Machine-learning estimates, not calculations

According to ML-r²SCAN+rVV10, CoAl(110) on Mo2N(001) (anti-anatase structure) (remark: this method has passed no lab check, and failed one on pairs that react) has a work of separation of 3.49 J m⁻².
According to ML-r²SCAN+rVV10, an antifluorite Ir₂P(100)/hexagonal TaB₂(0001) stack has a work of separation of 6.87 J m⁻².
At the ML-r²SCAN+rVV10 level, a cubic spinel ZnAl₂S₄(100)/cubic Y₂Ti₂O₇(100) stack shows a work of separation of 1.51 J m⁻².
At the ML-r²SCAN+rVV10 level, Im-3m Mo(110) on I41/amd YSi2(001) shows a work of separation of 3.98 J m⁻².
At the ML-r²SCAN+rVV10 level, Fm-3m Ba2MgWO6(111) on P-3m1 MgI2(0001) shows a work of separation of 0.36 J m⁻².
At the ML-r²SCAN+rVV10 level, Pm-3n Mo3Si(111) on P6/mmm LaGa2(10-11) shows a work of separation of 2.9 J m⁻².
At the ML-r²SCAN+rVV10 level, Pnma PtGe(101) on Cmcm Hf3AlN(001) shows a work of separation of 3.27 J m⁻².
At the ML-r²SCAN+rVV10 level, P63/mmc ZrNi3(10-10) on P-421c Pd4Se(100) shows a work of separation of 4.06 J m⁻².
According to ML-r²SCAN+rVV10, a cubic YbHg(111)/tetragonal Y₂BiO₂(103) stack has a work of separation of 1.36 J m⁻².
At the ML-r²SCAN+rVV10 level, an orthorhombic Ag₃PS₄(100)/cubic OsSi(100) stack shows a work of separation of 1.83 J m⁻².
According to ML-r²SCAN+rVV10, a hexagonal Zn(0001)/monoclinic InTaO₄(010) stack (remark: this method failed a lab check: work of separation) has a work of separation of 0.9 J m⁻².
According to ML-r²SCAN+rVV10, Fm-3m K2PdCl6(110) on Pm-3m PbTiO3(110) has a work of separation of 0.47 J m⁻².